None of the values below was calculated or measured; each is a machine-learned estimate of what the named method would yield. Some random noise has been added.

With surrogate r2SCAN+rVV10, the relaxed adhesion energy (work per area to split the interface, minimized over which surface keeps the impurity) for the Au(111)/NaF(001) (rock salt structure) interface after the addition of F at a dose of 9.6e14 cm^-2 (remark: this method failed a lab check: a work of adhesion's change between two substrates) is 0.83 J/m².
The predicted film-substrate work of separation (including relaxation, with the impurity remaining on the surface where it is more stable) for the Rh(001)/LaPO4(010) (monazite structure) stack with N at a coverage of 0.17 ML between the layers (remark: not checked against measurements), using surrogate r2SCAN, is 0.36 J/m².
According to surrogate r2SCAN, the film-substrate work of separation (including relaxation, with the impurity remaining on the surface where it is more stable) for a film of Be(0001) on aluminium diboride-type YB2(10-11) with Cl at an areal density of 7.6 nm^-2 at the interface (remark: not checked against measurements) equals 0.11 J/m2.
For the relaxed work of separation for Co(0001) bonded to corundum-type In2O3(01-12) with 3.1 O atoms per square nanometre in between (remark: not checked against measurements), the surrogate r2SCAN value is about 1.2 J/m².
Here the relaxed adhesion energy (work per area to split the interface, minimized over which surface keeps the impurity) for Y(0001) deposited over B at a coverage of 2/3 ML on YF3(010) (β-YF3 structure) (remark: this method failed a lab check: a work of adhesion's change between two substrates) is given by surrogate r2SCAN+rVV10 as about 1.1 J/m2.
The surrogate r2SCAN+rVV10 data give the interfacial work of separation (both surfaces relaxed, impurity retained by the one that binds it more strongly) for the Ni(111)/MgGa2O4(001) (spinel structure) junction incorporating B at an areal density of 10.1 nm^-2 (remark: this method failed a lab check: a work of adhesion's change between two substrates) as 2.1 J/m2.
For Ni(001) in contact with Ga2O3(010) (β-gallia structure) across an interface containing C at an areal density of 13.8 nm^-2 (remark: not checked against measurements), the surrogate r2SCAN film-substrate work of separation (including relaxation, with the impurity remaining on the surface where it is more stable) is 0.8 J/m².
Density functional theory with surrogate r2SCAN puts the work of separation for an interface holding H impurities at 1.3e15 cm⁻² between Sr(111) and Al-ended Ti2AlC(0001) (211 MAX structure) (remark: not checked against measurements) at 0.4 J/m2.
In the case of the Cu(001)/W5Si3-type W5Si3(101) interface with 0.25 ML of B (remark: this method has passed no lab check, and failed one on pairs that react), the separation energy per unit area (after relaxation, impurity kept on the side that minimizes the energy) from surrogate r2SCAN+rVV10 is 3.9 J/m².
